crystal & space group & functional & predicted Eg [eV] \\
\hline
KZnGaMo2O9 & P-62m & ML-HSE06 & 5.3 \\
Na21Sr2O(PN2)11(NH2) & P1 & ML-HSE06 & 1.6 \\
Y2CaCrO6 & P-1 & ML-HSE06 & 2.5 \\
Na5CuO2(CO3) & Pmm2 & ML-HSE06 & 2.9 \\
K2Ti2Si2O & I4/mmm & ML-HSE06 & 0.0 \\
SbAlAsCo & C2 & ML-DD-RSH-CAM with spin-orbit coupling & 0.6 \\
Li2CdGeTe3Se & Cm & ML-HSE06+D3 & 1.6 \\
FeBe16In7Ge8As32 & P-4 & ML-HSE06 & 0.7 \\
Cu2CdGeSe2S2 & C2 & ML-GW (G₀W₀@r2SCAN) & 0.7 \\
cobalt tantalate (CoTa2O6) & Amm2 & ML-HSE06 & 3.3 \\
Fe7Ta3O18 & P312 & ML-HSE06 & 3.2 \\
BaAg2GeTe4Se6 & Cm & ML-HSE06 & 0.8 \\
Pd12Au3In & P4/mmm & ML-HSE06 & 0.0 \\
Na3Ge2Si4O14 & Cm & ML-HSE06 & 3.0 \\
Cs2HfI2Cl4 & I4/mmm & ML-HSE06 & 4.1 \\
TiAlO2 & C2/m & ML-HSE06 & 0.0 \\
NaBiCd2F8 & P2_1/c & ML-DD-r2SCANH & 7.4 \\
Rb4MgP2 & R-3m & ML-G0W0 with spin-orbit coupling & 1.7 \\
Li5Zn4CuC2O11 & Pnma & ML-DD-r2SCANH with spin-orbit coupling & 4.5 \\
FeVSi2O6 & P2_1/c & ML-HSE06 & 3.0 \\
CoGaSn & P-6m2 & ML-HSE06 & 0.0 \\
V4(C2O4)(PO4)2·2H2O & P2_1/c & ML-HSE06 & 2.8 \\
C5H9N9 & P4/mbm & ML-HSE06 & 5.1 \\
Ag2TiPO4 & Pmn2_1 & ML-HSE06 & 0.1 \\